Estimates, from a fitted model

Columns: ML-estimated band gap E_g [eV]; ML-estimated formation enthalpy [eV/atom]
tungsten molybdenum telluride W0.85Mo0.15Te2 is 0.30 -0.16
RbCl0.05Br0.95 is 7.03 -2.0
lithium magnesium chloride Li2MgCl4 is 8.10 -2.2
strontium yttrium silver telluride Sr2YAg5Te6 is 1.13 -0.9
Sr0.99Ca0.01FBiS2 (P4/nmm) is 1.07 -1.9
aluminum gallium bismuth oxide Al0.2Ga0.8BiO3 is 3.10 -1.8
HgAgPS4 is 2.45 -0.31
H2O10PSbTa2 is 3.81 -2.3
lanthanum aluminum nickel sulfide La3AlNiS7 is 1.92 -1.9
LaMg2H7Zn is 2.69 -0.38
NdLuTe0.96S0.04O6 is 4.29 -2.8
Sn0.32Hg0.68S is 1.77 -0.32
Ga2GeS0.4O0.6 is 1.22 -0.70
Cd2H3C2SeN3O5 is 3.82 -0.72
Nd(AlS2)3 is 2.81 -1.6
rubidium bismuth palladium chloride Rb4Bi2PdCl12 is 1.77 -1.5